Predictions of a model fitted to DFT for possibly hypothetical materials (not calculations)

According to ML-r2SCAN, Si(110) covered by OsB₂ has an interfacial energy γ of 1.1 J/m².
According to ML-r2SCAN with HSE06 band edges, the Cu_Mg defect in CMgN₂ (space group #166) (remark: further charges may be stable) has a (0/+) thermodynamic transition level above the valence band edge of 0.5 eV.
At the ML-HSE06 + SOC level, the GaSb₀.₁₈₇₅As₀.₈₁₂₅/AlP heterojunction, pseudomorphic on GaAs(001) (remark: this method failed a lab check) shows an electron barrier from GaAs₀.₈₁₂₅Sb₀.₁₈₇₅ into AlP of -0.3 eV.
According to ML-DD-RSH-CAM, the Li_Ca defect in B₂C₂Ca (space group #140) (remark: further charges may be stable) has an acceptor ionization energy (-/0) of 0.0 eV.
According to ML-HSE06, Mo₂Nb₂O₁₁ (space group #2) has a high-frequency dielectric constant of 4.8.
According to an ML model of the study of adsorption in HSE06 (starting from r2SCAN's structures), AgAl₃Y₂ (022̄1) (space group #166) has an energy of adsorption of OH from the Heyd–Scuseria–Ernzerhof (HSE06) functional of -2.0 eV.
At the ML-r2SCAN level, crystalline WRe on an Al₂O₃ substrate, with 4.5 O/nm² at the interface (remark: a learned potential made the glass; this method failed a lab check) shows an effective metal work function of 4.8 eV.
At the ML-r2SCAN level, Ga₂Nb₅Sb (space group #140) shows a bulk modulus B_0 of 176 GPa.
At the ML-r2SCAN level, CuHfPtRh (space group #216) shows a formation energy from the elements of -0.7 eV atom⁻¹.
According to ML-r2SCAN+rVV10 with HSE06 band edges, the InTaO₄(010)–Cu(111) interface has an n-type Schottky barrier of 2.0 eV.
At the ML-HSE06, on the structure from r2SCAN+U level, Mg₃NiO₁₂Sr₂Te₂ (space group #12) shows a high-frequency dielectric constant of 3.2.
According to ML-r2SCAN, amorphous Si45Al35Mg20 oxide (remark: a learned potential made the glass) has a formation energy of -3.0 eV atom⁻¹.
At the ML-r2SCAN level, a dilute Ni impurity in fcc Ru shows an impurity solution energy relative to its pure element of 0.4 eV.
At the ML-r2SCAN level, Ca₆LaSr₂ (space group #187) shows an estimated bandgap of 0.0 eV.
At the ML-r2SCAN level, amorphous As62Y31Al7 oxynitride with 35% N (remark: a learned potential made the glass) shows an estimated electronic gap counting tail states of 2.8 eV.
According to ML-r2SCAN+rVV10, a Pm3̄m ScRh₃(100)/I4₁/amd TaBO₄(100) junction (remark: this method failed a lab check) has a work of separation (WoS) of 2.0 J/m².